Estimates for ideal, clean interfaces

Fm-3m Au(100) on P-6m2 WN(10-10) by ML-r2SCAN+rVV10 -> interfacial work of separation 1.3 J/m2
tetragonal MgH2(100) with a cubic Cu(111) overlayer by ML-r2SCAN+rVV10 (remark: this method failed a lab check: work of separation) -> interfacial work of separation 1.67 J/m2
cubic ZnAl2S4(100) with a cubic PdCu3(100) overlayer by ML-r2SCAN+rVV10 (remark: this method failed a lab check: work of separation) -> interfacial work of separation 1.45 J/m2
P-6m2 MoP(10-11) on P63/mmc Ru2B3(10-10) by ML-r2SCAN+rVV10 -> interfacial work of separation 4.3 J/m2
cubic Na3OCl(110) with a tetragonal FePt(101) overlayer by ML-r2SCAN+rVV10 (remark: this method failed a lab check: work of separation) -> interfacial work of separation 0.58 J/m2
P63/mmc Be(10-10) on P-3m1 NiTe2(0001) by ML-r2SCAN+rVV10 -> interfacial work of separation 0.99 J/m2
trigonal MgCl2(0001) with a rhombohedral MoB2(01-12) overlayer by ML-r2SCAN+rVV10 (remark: this method failed a lab check: work of separation) -> interfacial work of separation 0.55 J/m2
hexagonal MnAs(10-10) with a hexagonal Be(0001) overlayer by ML-r2SCAN+rVV10 -> interfacial work of separation 1.74 J/m2